Estimates, from a fitted model

Columns: ML-estimated atomic volume [Å³]; ML-estimated bulk modulus [GPa]
Er₃InS₆ [Pnnm] | 22 78
Ba₁.₈Sr₀.₂InTaMo₀.₀₂O₆.₀₆ | 14.3 154
ErCr₂Al₄ | 16.4 108
NaSc2P2HSe8 | 24 26.6
Ba₄NaGe₃S₁₀F | 26 37.1
LiCIO | 22 13.8
RbAg₃O₂ | 21 30.0
YbMgPt | 21 83
NaPdGaF₆ | 12.8 58
Ba2YCu2CoO7 [Ima2] | 13.8 106
AgH₂Au₆OF₆ [P2₁/c] | 14.9 45.0
Nd₂Rb₂Ag₂Se₅ | 29 34.6
V₃H₁₈C₅Se₆N₂Si₂₁ [P1] | 15.6 26.0
La₃C₂F₃ | 17.7 88
RbHf₂As₃O₁₂ | 15.8 56
Rb₂Na₃InO₄ | 17.3 46.3
GaC₈NO₈ | 15.0 20.0
TlGeO₂ [Pnma] | 17.7 36.1
FeB₆ | 7.1 238
Ca2Cu3(SPd)2 | 17.3 83
Hf₃InFe [Pm-3m] | 19.8 119
K₂CdAs₄O₁₂ | 15.1 48.6
ZrMn₆O₆ | 11.7 123
Li₂CaSnS₄ | 21 38.8
LuP₄HO₁₂ | 12.6 48.8
Rh₂Pt₃ | 14.5 272
TaOsGa | 15.5 251
Cs2BiCl5 | 34 12.1
K6Br4O | 33 17.0
Ga0.96Cu0.04P | 20 84
BiNbSe₄ | 25 40.4
H₅N₆O₆F | 10.4 13.5